{"formula": "Ti6SbN5", "sg": "C2/m, no. 12", "xc": "ML-r2SCAN", "imaginary part of the interband dielectric function at 3 eV": 7.6}
{"formula": "Ti2RuSi", "sg": "P4/mmm, no. 123", "xc": "ML-r2SCAN", "imaginary part of the interband dielectric function at 1.5 eV": 30}